Machine-learning estimates (not first-principles results).

FrLa12Sn2VO24 in No. 146; ML-HSE; estimated band gap E_g: 2.81 eV
Ag2MgGeSe2S2 in Pmn21; ML-HSE; estimated band gap E_g: 1.79 eV
SrScReN4 in No. 11; ML-HSE; estimated band gap E_g: 3.06 eV
CaSn2S4 in No. 189; ML-HSE; estimated band gap E_g: 1.21 eV
MgSi4C4Se in No. 156; an ML model of an optimally tuned hybrid; estimated band gap E_g: 2.35 eV
TiO(CO3) in No. 7; ML-DD-r2SCANH with spin-orbit coupling; estimated band gap E_g: 5.18 eV
Cs3Ge5NbO14 in P321; ML-HSE; estimated band gap E_g: 5.07 eV
C16H12Cl2OS in No. 4; ML-HSE; estimated band gap E_g: 3.65 eV
Cd2HgCl2F4 in No. 84; ML-HSE; estimated band gap E_g: 3.48 eV
YbSiH in Cmcm; ML-HSE; estimated band gap E_g: 0.00 eV
Mg6PdHf5I36 in P321; ML-HSEsol; estimated band gap E_g: 1.57 eV
Gd3NbO7 in Pc; ML-DD-r2SCANH with spin-orbit coupling; estimated band gap E_g: 5.25 eV
AgZnInSe3 in No. 1; ML-evGW0; estimated band gap E_g: 1.52 eV
InTi4S8 in F-43m; ML-HSE; estimated band gap E_g: 0.94 eV
Eu2VO4(TcO4) in No. 119; ML-HSE; estimated band gap E_g: 0.12 eV
CaMn4Zn3Bi8O24 in No. 1; ML-HSE; estimated band gap E_g: 2.32 eV